Estimates for ideal, clean interfaces

{"compound": "SrPd2(111) on TiO(001)", "method": "estimated r²SCAN+rVV10", "work of separation [J/m²]": 1.76}
{"compound": "Pd3B(001) on NdAlO3(10-14)", "method": "estimated r²SCAN+rVV10", "remark": "this method failed a lab check: work of separation", "work of separation [J/m²]": 1.59}
{"compound": "InGaN2(100) [wurtzite (11-20)] on BaCu2O2(001)", "method": "estimated r²SCAN+rVV10", "work of separation [J/m²]": 2.31}
{"compound": "Ta(110) on GeSb2Te4(0001)", "method": "estimated r²SCAN+rVV10", "remark": "this method failed a lab check: work of separation", "work of separation [J/m²]": 2.42}
{"compound": "SrTl(110) on CsF(100)", "method": "estimated r²SCAN+rVV10", "remark": "this method failed a lab check: work of separation", "work of separation [J/m²]": 0.45}
{"compound": "ZnSnP2(100) on HfSe3(001)", "method": "estimated r²SCAN+rVV10", "work of separation [J/m²]": 0.19}
{"compound": "Ti2C(100) on Zn2SnO4(001) [spinel (100)]", "method": "estimated r²SCAN+rVV10", "remark": "this method failed a lab check: work of separation", "work of separation [J/m²]": 3.43}
{"compound": "TmOI(001) on PtF4(010)", "method": "estimated r²SCAN+rVV10", "work of separation [J/m²]": 0.21}
{"compound": "LaZn(100) on ZrRh3(110)", "method": "estimated r²SCAN+rVV10", "work of separation [J/m²]": 4.31}
{"compound": "BaS3(100) on KAuO2(011)", "method": "estimated r²SCAN+rVV10", "work of separation [J/m²]": 0.8}
{"compound": "PtIn2(110) on Ti3B4(001)", "method": "estimated r²SCAN+rVV10", "work of separation [J/m²]": 2.4}
{"compound": "Ti2GaC(10-10) on BaZnOS(110)", "method": "estimated r²SCAN+rVV10", "remark": "this method failed a lab check: work of separation", "work of separation [J/m²]": 2.48}
{"compound": "Ti5Si3(0001) on CaI2(0001)", "method": "estimated r²SCAN+rVV10", "remark": "this method failed a lab check: work of separation", "work of separation [J/m²]": 0.53}
{"compound": "Au(110) on KrF2(112)", "method": "estimated r²SCAN+rVV10", "remark": "this method failed a lab check: work of separation", "work of separation [J/m²]": 1.06}
{"compound": "Mo5Si3(100) on NbGa3(101)", "method": "estimated r²SCAN+rVV10", "work of separation [J/m²]": 3.7}
{"compound": "CoSi(100) on YF3(010)", "method": "estimated r²SCAN+rVV10", "remark": "this method failed a lab check: work of separation", "work of separation [J/m²]": 0.44}